Estimates from a network trained on simulations for materials that may not exist (not first-principles results).

1. Ag alloyed with Zn (T = 400 K): ML-r2SCAN meta-GGA GB segregation free energy -0.13 eV
2. Hf solute in hcp Co at 500 K: ML-r2SCAN meta-GGA GB segregation free energy -0.69 eV
3. Ru alloyed with S (T = 450 K): ML-r2SCAN meta-GGA GB segregation free energy -1.70 eV
4. Ti alloyed with In (T = 800 K): ML-r2SCAN meta-GGA GB segregation free energy -0.23 eV
5. Al alloyed with Y (T = 550 K): ML-r2SCAN meta-GGA GB segregation free energy -0.93 eV
6. I in Ag at 500 K: ML-r2SCAN meta-GGA GB segregation free energy -0.66 eV
7. Pd in Mo at 650 K: ML-r2SCAN meta-GGA GB segregation free energy -1.16 eV
8. Ti alloyed with F (T = 550 K): ML-r2SCAN meta-GGA GB segregation free energy -0.18 eV
9. Hf in Rh at 650 K: ML-r2SCAN meta-GGA GB segregation free energy -0.34 eV
10. Rh alloyed with Pb (T = 400 K): ML-r2SCAN meta-GGA GB segregation free energy -0.91 eV
11. Pd alloyed with Sb (T = 400 K): ML-r2SCAN meta-GGA GB segregation free energy -0.42 eV
12. Bi in Pt at 550 K: ML-r2SCAN meta-GGA GB segregation free energy -0.72 eV
13. Al alloyed with Mn (T = 400 K): ML-r2SCAN meta-GGA GB segregation free energy -0.10 eV
14. Mo alloyed with V (T = 600 K): ML-r2SCAN meta-GGA GB segregation free energy -0.02 eV
15. Ni alloyed with O (T = 550 K): ML-r2SCAN meta-GGA GB segregation free energy -1.32 eV
16. Ru alloyed with N (T = 900 K): ML-r2SCAN meta-GGA GB segregation free energy -1.08 eV
17. Pt alloyed with H (T = 650 K): ML-r2SCAN meta-GGA GB segregation free energy -0.13 eV
18. H in Ti at 500 K: ML-r2SCAN meta-GGA GB segregation free energy 0.01 eV
19. Ta alloyed with Zr (T = 500 K): ML-r2SCAN meta-GGA GB segregation free energy -0.54 eV
20. Al alloyed with Ru (T = 400 K): ML-r2SCAN meta-GGA GB segregation free energy -0.49 eV
21. Sn in Au at 450 K: ML-r2SCAN meta-GGA GB segregation free energy -0.35 eV
22. Hg in Al at 400 K: ML-r2SCAN meta-GGA GB segregation free energy -0.46 eV
23. V in Ta at 600 K: ML-r2SCAN meta-GGA GB segregation free energy -0.36 eV
24. Al alloyed with N (T = 450 K): ML-r2SCAN meta-GGA GB segregation free energy -0.39 eV